Surrogate-model predictions

At the surrogate r2SCAN+rVV10 level, the monoclinic ScNbO4(110)/tetragonal PdS(101) interface shows an ideal work of separation of 0.9 J/m^2.

According to surrogate r2SCAN+rVV10, I4/m Nb5Se4(100) on Pm-3m HfIr3(110) has an ideal work of separation of 2.8 J/m^2.

According to surrogate r2SCAN+rVV10, the cubic GaSb(111)A/rhombohedral SnSb2Te4(0001) interface has an ideal work of separation of 0.4 J/m^2.

At the surrogate r2SCAN+rVV10 level, the cubic BeS(100)/tetragonal MnF2(100) interface shows an ideal work of separation of 1.3 J/m^2.

At the surrogate r2SCAN+rVV10 level, the orthorhombic TiGe2(111)/orthorhombic Ni3B(001) interface shows an ideal work of separation of 3.6 J/m^2.

According to surrogate r2SCAN+rVV10, Fm-3m Th(110) on Fd-3m LiZn(100) has an ideal work of separation of 1.7 J/m^2.

According to surrogate r2SCAN+rVV10, Fm-3m LiF(100) on P42/mnm MgH2(100) has an ideal work of separation of 0.3 J/m^2.

At the surrogate r2SCAN+rVV10 level, the rhombohedral PdCoO2(0001)/pyrochlore Ca2Ta2O7(110) interface (remark: this method failed a lab check: work of separation) shows an ideal work of separation of 1.2 J/m^2.